Surrogate-model predictions

Task: estimate the surrogate hybrid DFT (HSE06) result for Ga$_{\mathrm{La}}$–Sb$_{\mathrm{Al}}$ in rhombohedral LaAlO$_{3}$ (R$\bar{3}$c, No. 167).
Answer: binding energy (positive if they attract) (Fermi level at the valence band's top) 0.03 eV

Q: What does ML-predicted hybrid DFT (HSE06) give for Mg$_{\mathrm{Al}}$–Sn$_{\mathrm{Al}}$ in α-Al$_{2}$O$_{3}$?
A: The binding energy (positive if they attract) (between neutral defects) is 5.82 eV.